Values estimated by a neural network for real and hypothetical materials (not calculations).

According to ML-r2SCAN+rVV10, Y₄WSe₂ (Cmcm, #63) has an rms Fermi velocity ⟨v_F²⟩^(1/2) of 2.58 ×10⁵ m/s.

At the ML-r2SCAN level, Sm₂Ir₁₇ (P6₃/mmc, #194) shows an rms Fermi velocity ⟨v_F²⟩^(1/2) of 2.88 ×10⁵ m/s.

At the ML-r2SCAN level, Ti₆VRh₅ (Cmmm, #65) shows an rms Fermi velocity ⟨v_F²⟩^(1/2) of 3.22 ×10⁵ m/s.

According to ML-r2SCAN, CoCuNi18Bi4 (P4/mmm) has an rms Fermi velocity ⟨v_F²⟩^(1/2) of 2.04 ×10⁵ m/s.

At the ML-r2SCAN level, La₂Co₄AgAs₃ (P4̄m2, #115) shows an rms Fermi velocity ⟨v_F²⟩^(1/2) of 2.36 ×10⁵ m/s.

According to ML-r2SCAN, YMg2CuGe4 (P6/mmm) has an rms Fermi velocity ⟨v_F²⟩^(1/2) of 7.20 ×10⁵ m/s.

According to ML-r2SCAN, La₃Pt₄Sb₄ (Immm, #71) has an rms Fermi velocity ⟨v_F²⟩^(1/2) of 4.44 ×10⁵ m/s.

At the ML-r2SCAN level, Y₃Ni₂RhAl₃ (P6̄2m, #189) shows an rms Fermi velocity ⟨v_F²⟩^(1/2) of 3.63 ×10⁵ m/s.

According to ML-r2SCAN, Y₂CRhBe₄ (Amm2, #38) has an rms Fermi velocity ⟨v_F²⟩^(1/2) of 4.23 ×10⁵ m/s.

According to ML-r2SCAN+rVV10, AgSb₂Te₃ (Immm, #71) has an rms Fermi velocity ⟨v_F²⟩^(1/2) of 9.2 ×10⁵ m/s.

According to ML-r2SCAN, PtPdSn₆ (C2/m, #12) has an rms Fermi velocity ⟨v_F²⟩^(1/2) of 6.90 ×10⁵ m/s.

According to ML-r2SCAN, Sc3Pt2Ge4 (P3m1) has an rms Fermi velocity ⟨v_F²⟩^(1/2) of 4.05 ×10⁵ m/s.

At the ML-r2SCAN level, Co₅Sc₃As₂ (Cmcm, #63) shows an rms Fermi velocity ⟨v_F²⟩^(1/2) of 2.13 ×10⁵ m/s.

According to ML-r2SCAN, LiTa₈GaNi₅ (Cmmm, #65) has an rms Fermi velocity ⟨v_F²⟩^(1/2) of 2.62 ×10⁵ m/s.

According to ML-r2SCAN, Y₅Sc₄Ni (P4/mmm, #123) has an rms Fermi velocity ⟨v_F²⟩^(1/2) of 2.43 ×10⁵ m/s.

At the ML-r2SCAN level, Zn₆Si₁₀Ge₉Ir₂₄ (C2/m, #12) shows an rms Fermi velocity ⟨v_F²⟩^(1/2) of 5.28 ×10⁵ m/s.